# Estimates from a network trained on simulations

1. orthorhombic UScGdO$_6$ (Pmmn, orthorhombic), (010) surface plane: ML-r2SCAN E$_{vac}$ − E$_{VBM}$ 6.8 eV
2. NaBaNd3GeS4 (Cm), (010) surface: ML-r2SCAN (remark: 4f levels left out) E$_{vac}$ − E$_{VBM}$ 3.4 eV
3. triclinic Sn$_5$PdBa$_{12}$O$_{24}$ (P-1, triclinic), (001) surface plane: ML-r2SCAN E$_{vac}$ − E$_{VBM}$ 3.5 eV
4. Sr2MgZr2Ti2ZnO12 (Cmcm), (170) surface: ML-r2SCAN E$_{vac}$ − E$_{VBM}$ 6.0 eV
5. monoclinic Mn$_2$Y$_2$Te$_5$ (Cm, monoclinic), (110) surface plane: ML-r2SCAN E$_{vac}$ − E$_{VBM}$ 5.3 eV
6. monoclinic C$_2$H$_5$O$_3$Re (P2$_1$/c, monoclinic), (100) surface plane: ML-r2SCAN E$_{vac}$ − E$_{VBM}$ 6.6 eV
7. TlAg(TeO4)2 (C2/m), (11-1) surface: ML-r2SCAN E$_{vac}$ − E$_{VBM}$ 6.8 eV
8. orthorhombic Ag$_2$Ti$_2$Cs$_2$Te$_3$Se$_3$ (Cmcm, orthorhombic), (010) surface plane: ML-r2SCAN E$_{vac}$ − E$_{VBM}$ 2.4 eV